Machine-learning estimates, not calculations

At the ML-estimated r²SCAN+rVV10 level, a film of TaB (111) on NbC (100) shows a work of separation of 3.14 J/m².
According to ML-estimated r²SCAN+rVV10, a film of NbSi2 (0001) on InP (111)B (remark: this method failed a lab check: work of separation) has a work of separation of 2 J/m².
At the ML-estimated r²SCAN+rVV10 level, a film of BeSe (100) on MnS (100) shows a work of separation of 1.02 J/m².
At the ML-estimated r²SCAN+rVV10 level, a film of FeSn (0001) on hexagonal La (0001) shows a work of separation of 2.53 J/m².
At the ML-estimated r²SCAN+rVV10 level, a film of Ag2GeS3 (110) on Sc2Te3 (001) shows a work of separation of 0.56 J/m².
According to ML-estimated r²SCAN+rVV10, a film of PdS (110) on YNiBi (110) has a work of separation of 1.89 J/m².
At the ML-estimated r²SCAN+rVV10 level, a film of PtGe (001) on TlBiS2 (01-12) (remark: this method failed a lab check: work of separation) shows a work of separation of 0.94 J/m².
At the ML-estimated r²SCAN+rVV10 level, Mg (0001) on top of N-ended Ta2N (−12−11) (remark: this method has passed no lab check, and failed one on pairs that react) shows a work of separation of 2.45 J/m².
According to ML-estimated r²SCAN+rVV10, a film of ScNi2 (100) on Ta2Se (001) has a work of separation of 1.69 J/m².
At the ML-estimated r²SCAN+rVV10 level, Fm-3m NaCl(110) on P-43m Cu3VS4(110) shows a work of separation of 0.68 J/m².
According to ML-estimated r²SCAN+rVV10, a film of MgAu (100) on PdGe (111) has a work of separation of 2.39 J/m².
At the ML-estimated r²SCAN+rVV10 level, a film of WSi2 (110) on Ho2O2Se (0001) (remark: this method failed a lab check: work of separation) shows a work of separation of 1.37 J/m².